Surrogate-model predictions for real and hypothetical materials (not calculations)

ML-r2SCAN on a learned potential's paths gives migration of the titanium interstitial in titanium chromium antimonide TiCrSb in Pnma, no. 62 (path: the easiest) a migration barrier of 0.70 eV.
ML-HSE06 on a learned potential's paths gives Ra migration by the vacancy mechanism in Ra3Mo2O9 in R-3c (charge: 3, path: the easiest) a migration barrier of 1.18 eV.
ML-r2SCAN on a learned potential's paths predicts that vacancy-mediated sulfur self-diffusion in Cd4TeS3 in R3, no. 146 (ion charge: -2, path: the easiest) has a migration barrier of 1.11 eV.
ML-HSE06 on a learned potential's paths gives migration of the gallium interstitial in gallium mononitride (GaN) in F-43m, no. 216 (ion charge: 3, path: the easiest) a migration barrier of 1.36 eV.
ML-r2SCAN on a learned potential's paths predicts that vacancy-mediated osmium self-diffusion in Mn-Os compound MnOs3 in P-6m2, no. 187 (path: the easiest) has a migration barrier of 2.48 eV.
ML-HSE06 on a learned potential's paths predicts that vacancy-mediated oxygen self-diffusion in iron monoxide (FeO) in P6_3mc, no. 186 (ion charge: -2, path: the easiest) has a migration barrier of 1.13 eV.
ML-r2SCAN on a learned potential's paths gives vacancy-mediated oxygen self-diffusion in Si7ZrO16 in P1, no. 1 (ion charge: -2, path: the easiest) a migration barrier of 1.07 eV.
ML-r2SCAN on a learned potential's paths predicts that Cd migration by the vacancy mechanism in CdSi7P2 in I-4m2 (charge: 3, path: the easiest) has a migration barrier of 0.80 eV.
ML-r2SCAN on a learned potential's paths predicts that vacancy-mediated ytterbium self-diffusion in ytterbium orthoniobate (YbNbO4) in P2/c, no. 13 (ion charge: 3, path: the easiest) has a migration barrier of 2.46 eV.
ML-HSE06 on a learned potential's paths predicts that vacancy-mediated oxygen self-diffusion in calcium aluminum niobium oxide Ca2AlNbO6 in Fm-3m, no. 225 (ion charge: -2, path: the easiest) has a migration barrier of 0.70 eV.
ML-r2SCAN on a learned potential's paths predicts that Au migration by the interstitial mechanism in Ti3Au12Zn in P4/mmm (path: the easiest) has a migration barrier of 0.16 eV.